These calculated values have been blurred a little, so none is exact

monoclinic HfO2, N_O-Li_i complex by approximate HSE06 → neutral-state association energy 4.26 eV
beta-Ga2O3 (space group C2/m), Zn on the Ga site beside substitutional Cl on the O sublattice by approximate HSE06 → binding energy (positive if they attract) (Cl_O(+1) + Zn_Ga(-1) → Cl_O–Zn_Ga(0)) 1.32 eV
alpha-Al2O3 (space group R-3c), nearest-neighbor pair of Mg replacing an Al atom and Ca on the Al site by approximate HSE06 (remark: the host may rearrange around Ca_Al–Mg_Al(+2)) → complex binding energy with E_F at the valence band's top 0.43 eV
cubic BN, complex of the Be_B substitutional defect and one H atom in an interstitial position at nearest-neighbour separation by approximate HSE06 → association energy for Be_B(-1) + H_i(-1) → Be_B–H_i(-2) -0.18 eV
wurtzite ZnO (space group P63mc), substitutional Cl on the O sublattice next to a N atom occupying an O site by approximate HSE06 (remark: the host may rearrange around N_O(+3)) → binding energy at E_F = the valence band's top -1.6 eV
4H-SiC, complex of B on the Si sublattice and C at a site normally held by Si at nearest-neighbour separation by approximate HSE06 → binding energy for E_F pinned at mid-gap 0.18 eV
silicon, As substituting for Si next to Zn replacing a Si atom by approximate HSE06 → E_B (neutral) 1.73 eV
wurtzite GaN, complex of a Fe_Ga substitution and a vacant gallium site by approximate HSE06 → binding energy (attraction positive) for Fe_Ga(0) + v_Ga(+1) → Fe_Ga–v_Ga(+1) 0 eV